Machine-learning estimates, not calculations

1. BaSiO3 (001)/AgGaTe2 (110) interface: estimated r2SCAN+rVV10 work of separation 0.42 J/m²
2. RbLuSe2 (0001)/Pd3P2S8 (0001) interface: estimated r2SCAN+rVV10 work of separation 0.56 J/m²
3. Pd4S (110)/Hf3Si2 (100) interface: estimated r2SCAN+rVV10 work of separation 5.46 J/m²
4. K3P (10-10)/RbAgO (101) interface: estimated r2SCAN+rVV10 work of separation 0.57 J/m²
5. Zr5Te4 (110)/SrS (100) interface: estimated r2SCAN+rVV10 (remark: this method failed a lab check: work of separation) work of separation 0.49 J/m²
6. RuB2 (100)/In (110) interface: estimated r2SCAN+rVV10 work of separation 2.03 J/m²
7. ZrPtGe (001)/hexagonal CdS (10-10) interface: estimated r2SCAN+rVV10 (remark: this method failed a lab check: work of separation) work of separation 1.61 J/m²
8. MoC (10-10)/monoclinic ZrO2 (110) interface: estimated r2SCAN+rVV10 (remark: this method failed a lab check: work of separation) work of separation 1.27 J/m²
9. Fe (100)/NdSF (001) interface: estimated r2SCAN+rVV10 (remark: this method failed a lab check: work of separation) work of separation 1.92 J/m²
10. NbSe2 (0001)/Ti5Si4 (100) interface: estimated r2SCAN+rVV10 work of separation 1.94 J/m²
11. P-421m BaS3(001) on Pn-3m Ag2O(110): estimated r2SCAN+rVV10 work of separation 0.78 J/m²
12. Pna21 BeSiN2(010) on Fm-3m TmN(100): estimated r2SCAN+rVV10 work of separation 2.82 J/m²
13. MgB2 (10-10)/Mo3Si (111) interface: estimated r2SCAN+rVV10 work of separation 6.01 J/m²
14. Pm-3n Nb3Au(111) on P4/nmm CuMnAs(100): estimated r2SCAN+rVV10 work of separation 3.25 J/m²
15. CoGe2 (201)/MgAl2O4 (110) interface: estimated r2SCAN+rVV10 (remark: this method failed a lab check: work of separation) work of separation 0.89 J/m²
16. Na2S (110)/HfSe3 (001) interface: estimated r2SCAN+rVV10 work of separation 0.33 J/m²
17. Os (0001) on top of ScPO4 (100): estimated r2SCAN+rVV10 (remark: this method failed a lab check: a work of adhesion's change between two substrates) work of separation 0.72 J/m²
18. WC (11-20)/CuInS2 (101) interface: estimated r2SCAN+rVV10 (remark: this method failed a lab check: work of separation) work of separation 2.33 J/m²
19. R-3m Sb(01-15) on P-6m2 TaN(10-10): estimated r2SCAN+rVV10 work of separation 0.5 J/m²
20. Cmcm SrSn(010) on I4/mmm TiAl3(101): estimated r2SCAN+rVV10 work of separation 1.11 J/m²
21. HfC (100)/Rh (100) interface: estimated r2SCAN+rVV10 work of separation 3.86 J/m²
22. Zn (10-10)/ZrNi3 (0001) interface: estimated r2SCAN+rVV10 work of separation 3.25 J/m²
23. YGa2 (10-11)/PtSi (101) interface: estimated r2SCAN+rVV10 work of separation 2.48 J/m²
24. YZn (100)/SrCaSn (100) interface: estimated r2SCAN+rVV10 (remark: this method failed a lab check: work of separation) work of separation 1.3 J/m²
25. Ba2ZnN2 (110)/Sr3BiN (110) interface: estimated r2SCAN+rVV10 work of separation 0.72 J/m²
26. Ca (111)/Co2MnAl (110) interface: estimated r2SCAN+rVV10 work of separation 2.22 J/m²
27. Al (111)/BaMg2Bi2 (0001) interface: estimated r2SCAN+rVV10 (remark: this method failed a lab check: work of separation) work of separation 0.85 J/m²
28. YbSi2 (10-11)/Pd5B2 (201) interface: estimated r2SCAN+rVV10 work of separation 2.75 J/m²
29. Nb2Se (001)/Rh (111) interface: estimated r2SCAN+rVV10 work of separation 2.6 J/m²
30. SiTe2 (0001)/CdO (100) interface: estimated r2SCAN+rVV10 (remark: this method failed a lab check: work of separation) work of separation 0.53 J/m²
31. LaOS (110)/rhombohedral GeTe (11-20) interface: estimated r2SCAN+rVV10 work of separation 0.7 J/m²
32. Cu3Al (001)/tetragonal ZrO2 (001) interface: estimated r2SCAN+rVV10 (remark: this method failed a lab check: work of separation) work of separation 1.07 J/m²